junction between β-Al₀.₂₅In₀.₅Ga₁.₂₅O₃ and β-Al₁.₅In₀.₂₅Ga₀.₂₅O₃ (substrate: β-Ga₂O₃(2̄01))
functional: an ML model of a dielectric-dependent hybrid + spin-orbit coupling
remark: this method failed a lab check
valence band step from the second layer to the first layer: 0.58 eV

junction between BiScO₃ and LaGaO₃ (substrate: SrSnO₃(001))
functional: an ML model of a dielectric-dependent hybrid + spin-orbit coupling
remark: this method failed a lab check
valence band step from the second layer to the first layer: 0.77 eV

junction between β-Al₀.₇₅In₀.₅Ga₀.₇₅O₃ and β-(AlₓGa₁₋ₓ)₂O₃ (x = 0.625) (substrate: β-AlGaO₃(001))
functional: an ML model of a dielectric-dependent hybrid + spin-orbit coupling
remark: this method failed a lab check
valence band step from the second layer to the first layer: 0.45 eV

Y0.5Bi0.5ScO3/LaSc0.25In0.75O3 on NaNbO3(001)
functional: an ML model of a dielectric-dependent hybrid + spin-orbit coupling
remark: this method failed a lab check
valence band step from the second layer to the first layer: 0.81 eV

YAl0.5Sc0.5O3/AgNbO3 on SrTiO3(001)
functional: an ML model of a dielectric-dependent hybrid + spin-orbit coupling
remark: this method failed a lab check
valence band step from the second layer to the first layer: -1.07 eV

junction between NaTaO₃ and CaₓPb₁₋ₓSnO₃ (x = 0.5) (substrate: LSAT(001))
functional: an ML model of a dielectric-dependent hybrid + spin-orbit coupling
remark: this method failed a lab check
valence band step from the second layer to the first layer: -1.30 eV

β-Al1.25In0.25Ga0.5O3/β-Al1.25In0.5Ga0.25O3 on β-Al0.5In0.25Ga1.25O3(010)
functional: an ML model of a dielectric-dependent hybrid + spin-orbit coupling
remark: this method failed a lab check
valence band step from the second layer to the first layer: 0.01 eV

junction between LaAlₓSc₁₋ₓO₃ (x = 0.5) and AgSbO₃ (substrate: SrTiO₃(001))
functional: an ML model of a dielectric-dependent hybrid + spin-orbit coupling
remark: this method failed a lab check
valence band step from the second layer to the first layer: -0.74 eV

junction between PbSnO₃ and BaₓPb₁₋ₓSnO₃ (x = 0.5) (substrate: AgNbO₃(001))
functional: an ML model of a dielectric-dependent hybrid + spin-orbit coupling
remark: this method failed a lab check
valence band step from the second layer to the first layer: 0.40 eV

junction between β-Al₀.₂₅In₀.₂₅Ga₁.₅O₃ and β-Al₁.₅In₀.₂₅Ga₀.₂₅O₃ (substrate: β-In₀.₂₅Ga₁.₇₅O₃(010))
functional: an ML model of a dielectric-dependent hybrid + spin-orbit coupling
remark: this method failed a lab check
valence band step from the second layer to the first layer: 0.21 eV

junction between BaTiO₃ and Sr₀.₅Pb₀.₅Sn₀.₇₅Ti₀.₂₅O₃ (substrate: Ba₀.₅Pb₀.₅TiO₃(001))
functional: an ML model of a dielectric-dependent hybrid + spin-orbit coupling
remark: this method failed a lab check
valence band step from the second layer to the first layer: -0.43 eV

β-Al0.25In0.5Ga1.25O3/β-AlGaO3 on β-Al0.25In0.25Ga1.5O3(010)
functional: an ML model of a dielectric-dependent hybrid + spin-orbit coupling
remark: this method failed a lab check
valence band step from the second layer to the first layer: 0.12 eV

junction between BaHfₓTi₁₋ₓO₃ (x = 0.75) and SrZrO₃ (substrate: SrZr₀.₂₅Ti₀.₇₅O₃(001))
functional: an ML model of a dielectric-dependent hybrid + spin-orbit coupling
remark: this method failed a lab check
valence band step from the second layer to the first layer: 0.25 eV

junction between β-(AlₓGa₁₋ₓ)₂O₃ (x = 0.375) and β-(AlₓGa₁₋ₓ)₂O₃ (x = 0.625) (substrate: β-AlGaO₃(2̄01))
functional: an ML model of a dielectric-dependent hybrid + spin-orbit coupling
remark: this method failed a lab check
valence band step from the second layer to the first layer: 0.18 eV

junction between β-AlₓIn₁₋ₓGaO₃ (x = 0.75) and β-Al₁.₂₅In₀.₅Ga₀.₂₅O₃ (substrate: β-AlGaO₃(001))
functional: an ML model of a dielectric-dependent hybrid + spin-orbit coupling
remark: this method failed a lab check
valence band step from the second layer to the first layer: 0.03 eV

Ba0.5Sr0.5Zr0.5Ti0.5O3/LaScO3 on NaTaO3(001)
functional: an ML model of a dielectric-dependent hybrid + spin-orbit coupling
remark: this method failed a lab check
valence band step from the second layer to the first layer: -0.23 eV

junction between PbHfO₃ and LaGaₓSc₁₋ₓO₃ (x = 0.25) (substrate: LaGaO₃(001))
functional: an ML model of a dielectric-dependent hybrid + spin-orbit coupling
remark: this method failed a lab check
valence band step from the second layer to the first layer: 0.85 eV

junction between La₀.₅Bi₀.₅Ga₀.₅Y₀.₅O₃ and BaSnₓGe₁₋ₓO₃ (x = 0.5) (substrate: KTaO₃(001))
functional: an ML model of a dielectric-dependent hybrid + spin-orbit coupling
remark: this method failed a lab check
valence band step from the second layer to the first layer: 1.17 eV

BiYO3/BaZr0.5Sn0.5O3 on Ba0.5Pb0.5Hf0.25Sn0.75O3(001)
functional: an ML model of a dielectric-dependent hybrid + spin-orbit coupling
remark: this method failed a lab check
valence band step from the second layer to the first layer: 1.36 eV

junction between PbHfO₃ and SrHfO₃ (substrate: KNbO₃(001))
functional: an ML model of a dielectric-dependent hybrid + spin-orbit coupling
remark: this method failed a lab check
valence band step from the second layer to the first layer: 1.16 eV

junction between β-(AlₓGa₁₋ₓ)₂O₃ (x = 0.25) and β-AlInₓGa₁₋ₓO₃ (x = 0.5) (substrate: β-Ga₂O₃(010))
functional: an ML model of a dielectric-dependent hybrid + spin-orbit coupling
remark: this method failed a lab check
valence band step from the second layer to the first layer: 0.12 eV

junction between SrₓPb₁₋ₓHfO₃ (x = 0.5) and SrZrO₃ (substrate: PbTiO₃(001))
functional: an ML model of a dielectric-dependent hybrid + spin-orbit coupling
remark: this method failed a lab check
valence band step from the second layer to the first layer: 1.30 eV

junction between BaTiO₃ and LaAlₓY₁₋ₓO₃ (x = 0.5) (substrate: KNbO₃(001))
functional: an ML model of a dielectric-dependent hybrid + spin-orbit coupling
remark: this method failed a lab check
valence band step from the second layer to the first layer: 0.33 eV

junction between NaSbO₃ and SrSnO₃ (substrate: La₀.₅Bi₀.₅InO₃(001))
functional: an ML model of a dielectric-dependent hybrid + spin-orbit coupling
remark: this method failed a lab check
valence band step from the second layer to the first layer: 0.17 eV